About these data: all values are estimated by a machine-learned model of the named method and are neither calculated nor measured. Some random noise has been added.

For the Pd_i defect and a single Si atom replacing B in adjacent positions in the bulk hexagonal BN lattice, the ML-estimated HSE06 pair dissociation energy (energy needed to split the neutral pair into isolated neutral defects) is 1.5 eV.
The value we adopt for the ML-estimated r2SCAN work of adhesion (energy per area to part the interface into relaxed surfaces, leaving the impurity where the energy is lower) of the Pd(001)/Sr-ended orthorhombic perovskite-type SrSnO3(010) junction incorporating 10.7 atoms/nm² of N (remark: not checked against measurements) is 0.09 J/m2.
Using ML-estimated r2SCAN, we find that the segregation energy (energy change on moving the dopant from inside the semiconductor to its most stable interface site) for Bi at a site normally held by Si sitting between the Lu (hcp) film and the Si(111) surface (remark: an idealized interface) is about -1.8 eV.
We consider a complex of a vacancy left by a missing Zn atom and the Mg_Zn substitutional defect at nearest-neighbour separation in ZnO, for which the ML-estimated HSE06 pair dissociation energy (energy needed to split the neutral pair into isolated neutral defects) is 0.39 eV.
For reference, the ML-estimated r2SCAN bulk-to-interface transfer energy (dopant energy at the best interface site minus that in the semiconductor) for Pd at an interstitial site at the Si(001) face beneath a layer of La5Si3 (remark: an idealized interface) is -1.8 eV.
[ML-estimated r2SCAN] The relaxed work of separation (impurity left on the energetically preferred surface) for Mo(110) deposited over 3/4 ML of Zr on Mo-ended cubic perovskite-type SrMoO3(001) (remark: not checked against measurements) is about 2.63 J/m².
With the ML-estimated r2SCAN+rVV10 functional, the separation energy per unit area (after relaxation, impurity kept on the side that minimizes the energy) for the Ag(111)/Ca-ended CaTiO3(010) (orthorhombic perovskite structure) boundary decorated with H at 2.6 atoms per nm² (remark: this method failed a lab check: a work of adhesion's change between two substrates) works out to 0.9 J/m².
Note on Au(001) on Si-ended FeSi-type CoSi(111) with a sheet density of 3.0e14 S atoms per cm² trapped beneath the film (remark: not checked against measurements): relaxed work of separation (cost per unit area of detaching the film, with the impurity on the more favourable face) with ML-estimated r2SCAN is 1.5 J/m².
